Output of a DFT surrogate (not calculations):

K3Ca2NpO6 (space group C2/m, no. 12) by ML-r²SCAN => hole mass 27.3 m_e
Ca3InTa3N8 (space group R-3m, no. 166) by ML-r²SCAN => hole mass 0.58 m_e
NiSi3P4 (space group Pmc21) by ML-r²SCAN => hole mass 0.52 m_e
Gd2Mg2O5 (space group Pnma, no. 62) by ML-r²SCAN => hole mass 1.85 m_e
Rb2HfMoN4 (space group P1, no. 1) by ML-r²SCAN => hole mass 1.55 m_e
BaSrNi2O2Se2 (space group Pmc21) by ML-r²SCAN => hole mass 1.94 m_e
CaNi2O4 (space group I4_1/amd, no. 141) by ML-r²SCAN+U => hole mass 1.87 m_e
Ba3Sr3Mn4C12O36 (space group P-1, no. 2) by ML-r²SCAN+U => hole mass 20.5 m_e
Ga5Te6 (space group P-31c, no. 163), carriers: holes by ML-HSE06 with spin-orbit coupling where it matters, averaged at 300 K, over all directions => mean hole mass in HSE06 0.72 mₑ
Cs2TlIrF6 (space group Fm-3m, no. 225) by ML-r²SCAN+rVV10 => hole mass 25.5 m_e
Cs2K3InBr6 (space group C2/m) by ML-r²SCAN+rVV10 => hole mass 6.3 m_e
Cs3LaO4 (space group Cmmm, no. 65) by ML-r²SCAN => hole mass 2.11 m_e
Li2MnI4 (space group I-42m, no. 121) by ML-r²SCAN+U+rVV10 => hole mass 2.48 m_e
Mg2La2GeTe3 (space group P2_1, no. 4), carriers: holes by ML-HSE06 with spin-orbit coupling where it matters, averaged at 300 K, over all directions => mean hole mass in HSE06 0.55 mₑ
NaZnPaS4 (space group P-1) by ML-r²SCAN+rVV10 => hole mass 1.35 m_e
Sb5Fe2O12 (space group C2/m, no. 12) by ML-r²SCAN+U => hole mass 4.7 m_e
Be2Ge2AsP3 (space group I-42d, no. 122) by ML-r²SCAN => hole mass 0.35 m_e
Sr2PtHfO6 (space group Pbca) by ML-r²SCAN => hole mass 2.83 m_e
C13H8BrNOS (space group P2_1, no. 4) by ML-r²SCAN+rVV10 => hole mass 6.9 m_e
BaPS4 (space group P-1, no. 2) by ML-r²SCAN+rVV10 => hole mass 2.04 m_e
Rb2ZnVCl6 (space group C2/m, no. 12) by ML-r²SCAN+U => hole mass 14.4 m_e
Cs3K9Sb6MoO16 (space group Cm, no. 8) by ML-r²SCAN => hole mass 15.0 m_e
Cs8Li3Sc3PtBr24 (space group Pm, no. 6) by ML-r²SCAN+rVV10 => hole mass 4.2 m_e
Rb5RuZr2F15 (space group Cmcm, no. 63) by ML-r²SCAN+U => hole mass 39 m_e